| Crystal | Space group | Theory | Result |
|---|---|---|---|
| Al₁₅Zn₁₅InSi₈Pd | Cmm2 | ML-r2SCAN meta-GGA | unscreened plasma frequency 4.03 eV |
| Mg5Mn2Ga2Pd | P-1 | ML-r2SCAN meta-GGA | unscreened plasma frequency 3.35 eV |
| BaPtNiBi₂ | P2₁/m | ML-r²SCAN+rVV10 | unscreened plasma frequency 3.59 eV |
| AlRu₅ | C2/m | ML-r2SCAN meta-GGA | unscreened plasma frequency 4.51 eV |
| NiSn₂Te₄ | Fd3̄m | ML-r2SCAN meta-GGA | unscreened plasma frequency 2.47 eV |
| Mg₆Ag₃Sn₂MoPd₈ | P6̄2m | ML-r2SCAN meta-GGA | unscreened plasma frequency 3.89 eV |
| PtRh4 | R-3m | ML-r²SCAN, from the Fermi surface | average plasma frequency ω_p 8.49 eV |
| Ga₂Si₉Ni₄Ge₃Pt₆ | Pnma | ML-r2SCAN meta-GGA | unscreened plasma frequency 3.66 eV |
| Sc8Ga3CuC4 | Cmmm | ML-r2SCAN meta-GGA | unscreened plasma frequency 2.93 eV |
| BaPdNbS3 | P-3m1 | ML-r2SCAN meta-GGA | unscreened plasma frequency 2.20 eV |
| Ba₆PdN | C2/m | ML-r²SCAN+rVV10 | unscreened plasma frequency 1.61 eV |
| Ba₆TiP₉Ru₂ | Amm2 | ML-r2SCAN meta-GGA | unscreened plasma frequency 1.79 eV |
| CeAuCd | P-62m | ML-r2SCAN meta-GGA | unscreened plasma frequency 2.78 eV |
| Sr₂Pt₂Al | P2₁/c | ML-r2SCAN meta-GGA | unscreened plasma frequency 2.29 eV |
| NiIr₂Ge₃ | R3̄c | ML-r2SCAN meta-GGA | unscreened plasma frequency 5.25 eV |
| Y₂Mg₂ZnNi₂Rh | P4/mmm | ML-r2SCAN meta-GGA | unscreened plasma frequency 4.64 eV |
| Pd5IrAs2 | Immm | ML-r2SCAN meta-GGA | unscreened plasma frequency 3.81 eV |
| InCa₃Ni | P1̄ | ML-r²SCAN+rVV10 | unscreened plasma frequency 2.40 eV |
| Y₃NiAg₃Sn₂ | P6̄2m | ML-r2SCAN meta-GGA | unscreened plasma frequency 2.96 eV |
| Pr₃Mg₄Zn₉Ag₇Rh₃ | P6̄m2 | ML-r2SCAN meta-GGA | unscreened plasma frequency 3.72 eV |
| TaCoNiSbRh | C2/m | ML-r2SCAN meta-GGA | unscreened plasma frequency 2.04 eV |
| Tm₅Pt₄ | Pnma | ML-r2SCAN meta-GGA | unscreened plasma frequency 2.22 eV |
| Ca7Ac3LaGa3Pt | I-4m2 | ML-r2SCAN meta-GGA | unscreened plasma frequency 1.63 eV |
| Ca₃La₃Zn₅ | P1 | ML-r2SCAN meta-GGA | unscreened plasma frequency 1.97 eV |
| Ca₄Sc₂In₆Au₄₅ | P1 | ML-r2SCAN meta-GGA | unscreened plasma frequency 3.81 eV |
| CuAgAl₄ | P6̄2m | ML-r2SCAN meta-GGA | unscreened plasma frequency 6.53 eV |
| Mn3Cr9Se16 | R3m | ML-r2SCAN meta-GGA | unscreened plasma frequency 0.65 eV |
| CoPd4Al | Cmmm | ML-r2SCAN meta-GGA | unscreened plasma frequency 5.08 eV |
| Ba₈Ag₂Au₃ | Cmmm | ML-r2SCAN meta-GGA | unscreened plasma frequency 2.14 eV |
| CoRh₂In₈ | C2/m | ML-r2SCAN meta-GGA | unscreened plasma frequency 3.41 eV |
| La₃CrSe₂O₂ | R3̄m | ML-r2SCAN meta-GGA | unscreened plasma frequency 1.76 eV |
| Y5Pt4 | P63/mcm | ML-r2SCAN meta-GGA | unscreened plasma frequency 2.46 eV |